Machine-learning estimates (not simulated directly).

[ML-DFT-r2SCAN] rhombohedral CrV3 in R-3m, no. 166: K_0 = 148 GPa
[ML-r2SCAN+U] orthorhombic NaGaO8Si2 in P2_12_12_1, no. 19: K_0 = 54 GPa
[ML-r2SCAN+rVV10] Ca2RuNiGe2 in P-4m2: K_0 = 67 GPa
[ML-r2SCAN+U] orthorhombic GaFeBeO4 in Imma, no. 74: K_0 = 204 GPa
[ML-DFT-r2SCAN] Zn4HgSe5 in R3m: K_0 = 61 GPa
[ML-DFT-r2SCAN] tetragonal CuNaC2 in P4/mmm, no. 123: K_0 = 54 GPa
[ML-DFT-r2SCAN] Ru6Cu5AgBiP5 in P-62m: K_0 = 184 GPa
[ML-DFT-r2SCAN] tetragonal InMo3C2 in I4/mmm, no. 139: K_0 = 210 GPa
[ML-DFT-r2SCAN] La12Co6In in P3: K_0 = 36 GPa
[ML-DFT-r2SCAN] Ca3Pd8Zn in R3m: K_0 = 110 GPa
[ML-DFT-r2SCAN] monoclinic Ga3Cr8Zn3Mn2Ta2C6 in C2/c, no. 15: K_0 = 148 GPa
[ML-DFT-r2SCAN] tetragonal SnCuPd6 in P4/mmm, no. 123: K_0 = 172 GPa
[ML-r2SCAN+rVV10] hexagonal Ir3YSi2 in P6/mmm, no. 191: K_0 = 227 GPa
[ML-r2SCAN+rVV10] trigonal RaTiSb6Te12 in P3m1, no. 156: K_0 = 29 GPa
[ML-r2SCAN+U] monoclinic GaFeMg6O9 in C2/c, no. 15: K_0 = 171 GPa
[ML-DFT-r2SCAN] cubic BaCsAs in F-43m, no. 216: K_0 = 20 GPa